Estimated by a model fitted to DFT

crystal; theory; remark; work of separation [J/m²]
hexagonal Ho (0001)/tetragonal TaMoN (001); ML-estimated r2SCAN+rVV10; -; 2.59
Cu(001) on Mo-ended MoB2(0001) (rhombohedral MoB2 structure); ML-estimated r2SCAN+rVV10; this method has passed no lab check, and failed one on pairs that react; 4.19
full-Heusler Co2MnGe (100)/trirutile ZnSb2O6 (100); ML-estimated r2SCAN+rVV10; this method failed a lab check: work of separation; 2.87
Fm-3m AcH2(110) on Pnma LaYO3(001); ML-estimated r2SCAN+rVV10; this method failed a lab check: work of separation; 1.25
Fm-3m Co2MnSn(100) on Pm-3m BaSnO3(100); ML-estimated r2SCAN+rVV10; this method failed a lab check: work of separation; 3.09
I4/mmm In(001) on Fm-3m CaS(100); ML-estimated r2SCAN+rVV10; this method failed a lab check: work of separation; 0.47
hexagonal WN (10-10)/tetragonal BaTiO3 (100); ML-estimated r2SCAN+rVV10; this method failed a lab check: work of separation; 1.51
Fm-3m AcH2(110) on P4/nmm BiOI(001); ML-estimated r2SCAN+rVV10; this method failed a lab check: work of separation; 0.77
tetragonal VNi3 (001)/tetragonal Mn2Au (110); ML-estimated r2SCAN+rVV10; -; 3.98
Pm-3m SrHg(100) on Fm-3m Co2MnSi(211); ML-estimated r2SCAN+rVV10; -; 2.37
monoclinic TaAs2 (10-1)/hexagonal BeO (10-10); ML-estimated r2SCAN+rVV10; this method failed a lab check: work of separation; 0.42
face-centered cubic Rh (111)/cubic LaZn (110); ML-estimated r2SCAN+rVV10; -; 3.91